Surrogate-model predictions

Within ML-estimated HSE06 hybrid DFT, Fe_i–Cl_i in diamond cubic silicon in Fd-3m is found to have an association energy (neutral defects, energy cost of separating the pair) of 0.7 eV.

Ca on C's site next to N on C's site in 4H-SiC in P63mc was studied in ML-predicted HSE06 hybrid DFT, where its association energy (Ca_C⁺ + N_C⁺ ⇌ (Ca_C–N_C)²⁺, energy cost of separating the pair) equals 0.33 eV.

K_i–S_Se in 2H-tungsten diselenide was studied in ML-predicted HSE06 hybrid DFT, where its association energy (neutral defects, energy cost of separating the pair) equals 0.01 eV.

La_Ga–Fe_Ga in wurtzite gallium nitride in P63mc was studied in estimated HSE06 hybrid DFT, where its association energy (neutral defects, energy cost of separating the pair) equals 0.13 eV.

Within ML-estimated HSE06 hybrid DFT, N_O–As_In in cubic indium oxide is found to have an association energy (neutral defects, energy cost of separating the pair) of 1.85 eV.

Within ML-predicted HSE06 hybrid DFT, Te on O's site next to interstitial Fe in ceria (CeO2) in Fm-3m is found to have an association energy (Te_O⁰ + Fe_i²⁺ ⇌ (Te_O–Fe_i)²⁺, energy cost of separating the pair) of 0.66 eV.

Zn_Y–W_Y in cubic yttrium oxide in Ia-3 was studied in ML-estimated HSE06 hybrid DFT, where its association energy (W_Y³⁺ + Zn_Y⁻ ⇌ (W_Y–Zn_Y)²⁺, energy cost of separating the pair) equals 1.36 eV.

Within estimated HSE06 hybrid DFT, Cd on In's site next to interstitial Co in InGaZnO4 in P2/m (an ordered alloy) is found to have an association energy (Cd_In⁰ + Co_i²⁺ ⇌ (Cd_In–Co_i)²⁺, energy cost of separating the pair) of 1.18 eV.

Within estimated HSE06 hybrid DFT, Li_i–V_O in monoclinic hafnium oxide in P21/c is found to have an association energy (V_O⁻ + Li_i⁰ ⇌ (V_O–Li_i)⁻, energy cost of separating the pair) of 1.51 eV.

Within ML-HSE06 hybrid DFT, C_O–As_O in quartz (silica) in P3221 is found to have an association energy (neutral defects, energy cost of separating the pair) of 2.96 eV.

W_Ga–Be_Ga in β-gallium oxide was studied in ML-predicted HSE06 hybrid DFT (remark: shallow levels aren't counted), where its (+/0) donor level above the valence band equals 2.85 eV.

Within ML-estimated r2SCAN meta-GGA, diffusion of Ti-site Ba via Ti vacancies in rutile titanium dioxide (q=-6) is found to have a migration barrier of 2.26 eV.